At the ML-r²SCAN level, tetragonal ScPd2Si2 (I4/mmm) shows a V/N of 15.9 A^3/atom. According to ML-r²SCAN, triclinic Y3NbO7 (P-1) has a stiffness matrix element C13 of 109 GPa.